ML estimates for real and hypothetical materials (not simulated directly).

[ML-DFT (r2SCAN)] intermetallic Sc3Ag2Rh7 (space group R-3m): interband ε2 (1.25 eV) = 51.1
[ML-DFT (r2SCAN)] intermetallic Ba4Ac3Mn21Al36 (space group Cmm2): interband ε2 (1.25 eV) = 34.2